Task: estimate the ML-r2SCAN0 result for MnTl2Cr4GaO16 in P-1.
Answer: ε_∞ 3.76

Q: What does ML-DFT-r2SCAN give for FeU2S5 in C2/c?
A: The ε_∞ is 12.0.

Q: What does ML-DFT-r2SCAN give for YBO3 in R32?
A: The ε_∞ is 3.18.

Q: What does ML-PBE0 give for Ca3Al4O9 in R-3m?
A: The ε_∞ is 2.96.